Estimated by a model fitted to DFT

HfO2 (Pca21), La on Hf's site next to Na on Hf's site
functional: estimated hybrid DFT (HSE06)
complex binding energy for La_Hf× + Na_Hf• -> (La_Hf-Na_Hf)• (energy released on pairing): 0.77 eV